Estimates, from a fitted model

Columns: ML-estimated a-axis length [Å]; ML-estimated melting point [kelvin]
NdNiPO [P4/nmm] 3.973 1700
Ba0.007Sr0.985V0.9Ru0.1O2.91 [Pm-3m] 3.923 2100
Pr2Ni2Pb [P4/mbm] 7.59 1300
TaPt2Sn [Fm-3m] 6.284 1800
NaB6O6 [Pa-3] 10.20 980
Ho2Ru2Se7 [Fd-3m] 10.12 1500
Pd5Ni4P4 [I4/m] 7.59 1300
KRb2EuBr6 [Fm-3m] 11.40 940
TiCuHg2 [F-43m] 6.41 1100
Nb2.97Al1.03 [Pm-3n] 5.194 2100
Rb5LiP2 [P63/mmc] 5.752 860
SmBr2 [P6_3/mmc] 4.635 1100
IrPb3 [Pm-3m] 5.828 930
La1.1CrGa0.9WO6 [Fm-3m] 7.16 2000
YPrO3 [P-3m1] 5.159 2400
Ga0.2Mn3Sn0.8C [Pm-3m] 4.167 1400
Er3AlO [Pm-3m] 4.665 2000
NaBH8N2F6 [Fm-3m] 8.27 480
NaCa4(BN2)3 [Im-3m] 7.37 1700
HoCu4.44Ga7.56 [I4/mmm] 7.89 1000
Tl1.04Pt0.96Zn11 [I-43m] 10.16 870
Y5B2C5 [P4/ncc] 4.982 2100
TbFeBC [P4/nmm] 3.807 1900
CdMnSe4 [I41/amd] 7.53 1000
Ta0.98Ni8.02P4 [I4/m] 8.61 1500
Ce2TeF2 [R-3m] 4.204 1800
TmH3CN3 [P6_3/m] 6.174 960
chalcopyrite TlAgS2 5.983 900